Estimated by a model fitted to DFT

Calculations on CsICl₂ (123̄2) [R3̄m] on a VFeSb (110) [F4̄3m] substrate with ML-r²SCAN+rVV10 yield a separation work of 1.6 J/m².

With ML-r²SCAN+rVV10, we obtain for NbSi₂ (101̄0) [P6₂22] on a Pd (110) [Fm3̄m] substrate a separation work of 5.1 J/m².